Machine-learning estimates, not calculations

crystal, space group, system, functional, remark, result
4H-SiC, P63mc, Ag substituting for Si paired with Ga replacing a C atom, ML-HSE06, shallow levels aren't counted, +1/0 thermodynamic level (from VBM) 0.67 eV
"hafnon, HfSiO4", -, Br_O–V_O complex [+1], surrogate HSE06, -, migration barrier 4.26 eV
cuprite Cu2O, -, Ta on Cu's site next to a vacancy of O, estimated HSE06, -, binding energy (positive if they attract) (between neutral defects) 0.29 eV
rock-salt ZrN, -, S_Zr bound to a nearest-neighbour Zr vacancy, estimated r2SCAN, -, hopping barrier for long-range diffusion 3.34 eV